Estimates, from a fitted model

Columns: ML-estimated lattice constant c [ångströms]; ML-estimated ΔH_f [eV per atom]; ML-estimated highest phonon frequency [cm⁻¹]; ML-estimated melting point [K]
Mn2.48Fe0.52Ge (P63/mmc): 5.32 -0.16 295 1376
SrSnH4 (P4/nmm): 8.20 -0.27 1625 694
SrMg (P4/nmm): 9.24 -0.07 191 928
BaCeC2O6Cl (R3m): 13.07 -2.59 1495 1339
Er3Sb (P42/n): 5.90 -0.72 160 1950
ScAg9S9C3 (R-3): 8.61 -0.21 842 911
Cs4Zr2Ge3O12 (R-3): 11.94 -2.59 863 1709
Nd2Pt15Ge2 (R-3m): 12.39 -0.55 229 1904
FeTeCl6 (P-31c): 14.49 -0.84 339 532
Ba0.01Sr1.99H2O (P42/nmc): 8.70 -1.56 1048 1406
NaNi2Ag (P42/mmc): 8.01 0.13 294 1043
Ca2La2Se2O3 (I4/mmm): 20.93 -3.13 509 1937
Ce0.94La0.06RhGe3 (I4mm): 10.63 -0.76 276 1426
Eu2Ge3Rh8 (P42/nmc): 5.68 -0.64 287 1707
triple perovskite Sr3NiTa2O9: 6.59 -3.09 858 2399
TmB2Ni3 (P6/mmm): 4.546 -0.54 635 1857